Formula, Space group, Method, Optical absorption per unit volume of a small spherical particle in water between 400 and 700 nm [μm²/μm³]
SrMg6Pt2, P4/mmm, ML-r2SCAN, 21.8
Sc8O3N5, R-3m, ML-r2SCAN, 28.2
U7Ni8SnSe24, Pnma, ML-r2SCAN+rVV10, 13.7
RhGeTe4, C2/m, ML-r2SCAN+rVV10, 13.3
Nb2RhIr3, Cmmm, ML-r2SCAN, 6.77
Sc3BC3, Cmcm, ML-r2SCAN, 14.3
LaMg5Ag4, P4/mmm, ML-r2SCAN, 17.0
RuRhP, P-43m, ML-r2SCAN, 16.0